Rough figures, taken from calculations and perturbed at random

| crystal | symmetry | case | method | remark | result |
|---|---|---|---|---|---|
| wurtzite aluminum nitride | - | pair made of a Si-on-Al substitution and a Mg-on-Al substitution | approximate HSE | - | association energy (Mg$_{\mathrm{Al}}^{-}$ + Si$_{\mathrm{Al}}^{+}$ → (Mg$_{\mathrm{Al}}$–Si$_{\mathrm{Al}}$)$^{0}$, energy released on pairing) 0.83 eV |
| hexagonal lanthanum oxide | P$\bar{3}$m1 | interstitial H diffusion, +1 charge state | approximate r²SCAN | - | migration barrier within the (0 0 1) plane 0.87 eV |
| ordered Hf$_{0.5}$Zr$_{0.5}$O$_{2}$ | Pc | pair made of a W-on-Hf substitution and a Mg-on-Hf substitution, compositionally ordered alloy | approximate HSE | - | association energy (Mg$_{\mathrm{Hf}}^{2-}$ + W$_{\mathrm{Hf}}^{-}$ → (Mg$_{\mathrm{Hf}}$–W$_{\mathrm{Hf}}$)$^{3-}$, energy released on pairing) 0.11 eV |
| monoclinic zirconia | - | pair made of an O vacancy and a Ta-on-Zr substitution | approximate HSE | - | (2+/3+) CTL above the VBM 3.41 eV |
| wurtzite GaN | P63mc | Cd on Ga's site next to interstitial F | approximate HSE | Cd_Ga–F_i can rearrange into a lower defect; F_i can rearrange into a lower defect | association energy (neutral defects, energy released on pairing) 0.19 eV |
| rhombohedral perovskite lanthanum aluminate | - | pair made of a Hf-on-Al substitution and a Ca-on-La substitution | approximate HSE | - | association energy (Ca$_{\mathrm{La}}^{-}$ + Hf$_{\mathrm{Al}}^{+}$ → (Ca$_{\mathrm{La}}$–Hf$_{\mathrm{Al}}$)$^{0}$, energy released on pairing) 0.64 eV |
| α-Al2O3 | R-3c | La on Al's site next to Zr on Al's site | approximate HSE | - | association energy (La$_{\mathrm{Al}}^{0}$ + Zr$_{\mathrm{Al}}^{-}$ → (La$_{\mathrm{Al}}$–Zr$_{\mathrm{Al}}$)$^{-}$, energy released on pairing) 1.15 eV |
| cubic calcium fluoride | - | pair made of a H interstitial and a La-on-Ca substitution | approximate HSE | - | association energy (neutral defects, energy released on pairing) 4.21 eV |
| hafnium oxide | Pca2$_{1}$ | pair made of a N-on-O substitution and a Mg-on-Hf substitution | approximate HSE | the host may rearrange around Mg_Hf–N_O(+5); Mg_Hf–N_O(+5) may not be converged; the host may rearrange around Mg_Hf(0); the host may rearrange around N_O(+5); N_O(+5) may not be converged | association energy (Mg$_{\mathrm{Hf}}^{0}$ + N$_{\mathrm{O}}^{5+}$ → (Mg$_{\mathrm{Hf}}$–N$_{\mathrm{O}}$)$^{5+}$, energy released on pairing) 2.83 eV |
| α-quartz silica | P3$_{2}$21 | interstitial S diffusion, neutral | approximate r²SCAN | - | migration barrier height along [0 0 1] 1.58 eV |
| IGZO | P2/m | pair made of a H interstitial and a N-on-O substitution, compositionally ordered alloy | approximate HSE | N_O–H_i(+5) may not be converged; N_O(+4) may not be converged | association energy (N$_{\mathrm{O}}^{4+}$ + H$_{\mathrm{i}}^{+}$ → (N$_{\mathrm{O}}$–H$_{\mathrm{i}}$)$^{5+}$, energy released on pairing) -1.9 eV |
| cubic gallium arsenide | - | pair made of an O-on-As substitution and a Ga-on-As antisite | approximate HSE | at or just beyond a band edge in HSE06 | (+/2+) CTL above the VBM 0.28 eV |
| β-Ga2O3 | C2/m | Ca on Ga's site next to Ti on Ga's site | approximate HSE | - | (0/+) CTL above the VBM 0.4 eV |
| 4H-silicon carbide | P6$_{3}$mc | pair made of a F interstitial and a Mg-on-Si substitution | approximate HSE | - | association energy (Mg$_{\mathrm{Si}}^{2-}$ + F$_{\mathrm{i}}^{-}$ → (Mg$_{\mathrm{Si}}$–F$_{\mathrm{i}}$)$^{3-}$, energy released on pairing) -0.12 eV |
| α-germanium | - | pair made of an O interstitial and a Bi substitutional | approximate HSE | the host may rearrange around Bi_Ge–O_i(-1) | association energy (Fermi level at the conduction band minimum, energy released on pairing) 0.05 eV |
| bixbyite In2O3 | Ia-3 | Al on In's site next to Si on In's site | approximate HSE | the host may rearrange around Al_In–Si_In(+3) | association energy (Al$_{\mathrm{In}}^{+}$ + Si$_{\mathrm{In}}^{+}$ + h⁺ → (Al$_{\mathrm{In}}$–Si$_{\mathrm{In}}$)$^{3+}$, energy released on pairing) 0.27 eV |
| β-Si3N4 | P63/m | Al on Si's site next to C on N's site | approximate HSE | - | (-/0) CTL above the VBM 2.03 eV |
| tetragonal tin monoxide | P4/nmm | interstitial Ti diffusion, +2 charge state | approximate r²SCAN | r2SCAN's barrier changed by +0.40 eV from the smaller supercell to the larger, so it may not be converged in the cell's size | migration barrier within the (0 0 1) plane 2.64 eV |
| diamond cubic silicon | - | pair made of a Sb substitutional and a Ge substitutional | approximate HSE | - | association energy (neutral defects, energy released on pairing) -0.25 eV |
| bulk 2H-tungsten disulfide | P6$_{3}$/mmc | interstitial Ti diffusion, +1 charge state, unpaired electrons: 3 | approximate r²SCAN | - | migration barrier within the (0 0 1) plane 0.87 eV |
| 2H-tungsten diselenide | - | W vacancy | approximate HSE | - | (-/0) CTL above the VBM 0.5 eV |
| rutile titanium dioxide | - | pair made of an O vacancy and an Al-on-Ti substitution | approximate HSE | sensitive to the host's soft mode | association energy (Fermi level in the middle of the gap, energy released on pairing) -0.12 eV |